Estimates, from a fitted model

compound | ML-estimated fundamental gap [electron volts]
PrRb3O12 2.96
Cs0.2K1.8CN2 4.17
RbNb0.8Ta0.2O3 (space group Amm2) 3.44
Li1.25Cs0.75Si2O5 7.35
In5Na3S12SiZn 2.96
Rb2NaNbSe4 2.42
KLaAlInO5 4.33
BaSeO3·Li2O 4.78